Within ML-r2SCAN with HSE06 band edges, a W-for-Ta substitution in LuO<sub>4</sub>Ta (No. 15) (remark: further charges may be stable) is found to have an ε(0/-) − E<sub>v</sub> of 4.56 eV.
Cl on O's site in K2CO3 (C2/c) was studied in ML-r2SCAN with HSE06 band edges (remark: further charges may be stable), where its ε(0/-) − E<sub>v</sub> equals 3.51 eV.
Within ML-DD-RSH-CAM, a Ca monovacancy in CaCs<sub>4</sub>H<sub>4</sub>S (No. 87) (remark: further charges may be stable) is found to have an ε(0/-) − E<sub>v</sub> of 2.75 eV.
Within ML-r2SCAN+rVV10 with HSE06 band edges, interstitial S in Mg2CdS3 (Cc) (remark: further charges may be stable) is found to have an ε(0/-) − E<sub>v</sub> of 2.87 eV.
Within ML-DD-RSH-CAM, an O monovacancy in B<sub>3</sub>H<sub>6</sub>HoO<sub>9</sub> (No. 14) (remark: further charges may be stable; 4f levels left out) is found to have an ε(0/-) − E<sub>v</sub> of 8.54 eV.
Co on the Li site in CoFeLi<sub>4</sub>S<sub>4</sub> (No. 1) was studied in ML-DD-RSH-CAM (remark: further charges may be stable), where its ε(0/-) − E<sub>v</sub> equals 3.64 eV.
Within ML-DD-RSH-CAM, Mn on C's site in C16H12O10 (P-1) (remark: further charges may be stable) is found to have an ε(0/-) − E<sub>v</sub> of 3.46 eV.
Within ML-hybrid DFT (HSE06), a F monovacancy in Ag<sub>2</sub>FO<sub>3</sub>Sb (No. 15) (remark: further charges may be stable) is found to have an ε(0/-) − E<sub>v</sub> of 1.24 eV.
Within ML-r2SCAN with HSE06 band edges, Ni on Mg's site in Ca3MgSn2O8 (C2/c) (remark: further charges may be stable) is found to have an ε(0/-) − E<sub>v</sub> of 4.60 eV.
An As monovacancy in As<sub>4</sub>GeIn<sub>2</sub>Mg (No. 121) was studied in ML-r2SCAN with HSE06 band edges (remark: further charges may be stable), where its ε(0/-) − E<sub>v</sub> equals 0.71 eV.
A Li-for-Ba substitution in AsBa<sub>4</sub>OSb (No. 107) was studied in ML-hybrid DFT (HSE06) (remark: further charges may be stable), where its ε(0/-) − E<sub>v</sub> equals 0.00 eV.
Within ML-hybrid DFT (HSE06), a Li monovacancy in LiO<sub>3</sub>P (No. 2) (remark: further charges may be stable) is found to have an ε(0/-) − E<sub>v</sub> of 1.07 eV.
N on the Ga site in AsGaN<sub>4</sub>Zn<sub>2</sub> (No. 31) was studied in ML-r2SCAN with HSE06 band edges (remark: further charges may be stable), where its ε(0/-) − E<sub>v</sub> equals 2.08 eV.
Pd on Zn's site in Zn2BeO3 (Imm2) was studied in ML-r2SCAN with HSE06 band edges (remark: further charges may be stable), where its ε(0/-) − E<sub>v</sub> equals 2.87 eV.
A Sb-for-Te substitution in BaO<sub>10</sub>Te<sub>3</sub> (No. 122) was studied in ML-r2SCAN with HSE06 band edges (remark: further charges may be stable), where its ε(0/-) − E<sub>v</sub> equals 1.30 eV.
Within ML-hybrid DFT (HSE06), P on S's site in K2ZnSb(SH)S3 (P-1) (remark: further charges may be stable) is found to have an ε(0/-) − E<sub>v</sub> of 1.61 eV.
An Ag monovacancy in AgAlMg<sub>2</sub>Te<sub>4</sub> (No. 121) was studied in ML-DD-RSH-CAM (remark: further charges may be stable), where its ε(0/-) − E<sub>v</sub> equals 0.31 eV.
Within ML-DD-RSH-CAM, an Al-for-Si substitution in ordered Ge<sub>0.5</sub>Si<sub>0.5</sub> (No. 216) (remark: further charges may be stable) is found to have an ε(0/-) − E<sub>v</sub> of 0.02 eV.
A Ni-for-Zn substitution in ordered Mg<sub>0.25</sub>Zn<sub>0.75</sub>S (No. 215) was studied in ML-DD-RSH-CAM (remark: further charges may be stable), where its ε(0/-) − E<sub>v</sub> equals 3.32 eV.
An O monovacancy in GeO<sub>6</sub>Se<sub>2</sub> (No. 14) was studied in ML-hybrid DFT (HSE06) (remark: further charges may be stable), where its ε(0/-) − E<sub>v</sub> equals 4.62 eV.
Within ML-r2SCAN+rVV10 with HSE06 band edges, an In monovacancy in GeInLiTe<sub>4</sub> (No. 82) (remark: further charges may be stable) is found to have an ε(0/-) − E<sub>v</sub> of 0.53 eV.
Within ML-r2SCAN+rVV10 with HSE06 band edges, N on Se's site in GaSe (R3m) (remark: further charges may be stable) is found to have an ε(0/-) − E<sub>v</sub> of 0.18 eV.
Within ML-DD-RSH-CAM, O on the Zn site in OZn (No. 186) (remark: further charges may be stable) is found to have an ε(0/-) − E<sub>v</sub> of 2.97 eV.
Within ML-r2SCAN+rVV10 with HSE06 band edges, a H monovacancy in C<sub>15</sub>H<sub>18</sub>N<sub>2</sub>O<sub>2</sub>Ca (No. 2) (remark: further charges may be stable) is found to have an ε(0/-) − E<sub>v</sub> of 3.31 eV.